Mn3In4GaAu8 (space group Cm) | ML-r²SCAN | imaginary part of the interband dielectric function at 0.75 eV 67
V2GeAl (space group Pccm) | ML-r²SCAN | imaginary part of the interband dielectric function at 0.75 eV 31.3
Ca3Zn4GaNi18 (space group R3m) | ML-r²SCAN | imaginary part of the interband dielectric function at 0.75 eV 64
Ca4NiZn3 (space group P4/mmm) | ML-r²SCAN | imaginary part of the interband dielectric function at 0.75 eV 23.7
YbHfIn5 (space group P4/mmm) | ML-r²SCAN | imaginary part of the interband dielectric function at 0.75 eV 50.3
In2GaCoSn3Pd3 (space group P-6m2) | ML-r²SCAN | imaginary part of the interband dielectric function at 0.75 eV 47.7
LaPdRuGe (space group P4/nmm) | ML-r²SCAN | imaginary part of the interband dielectric function at 0.75 eV 24.7
Sr2Cu4SnAs3 (space group P-4m2) | ML-r²SCAN | imaginary part of the interband dielectric function at 0.75 eV 34.1
BaIr2Co3 (space group Cmcm) | ML-r²SCAN | imaginary part of the interband dielectric function at 0.75 eV 42.9
Hf2Sc4CuNi3Sn (space group P4/mmm) | ML-r²SCAN | imaginary part of the interband dielectric function at 0.75 eV 44.6
YFeP (space group P-6m2) | ML-r²SCAN | imaginary part of the interband dielectric function at 0.75 eV 22.0
Fe2WZn3 (space group Cmmm) | ML-r²SCAN | imaginary part of the interband dielectric function at 0.75 eV 43.0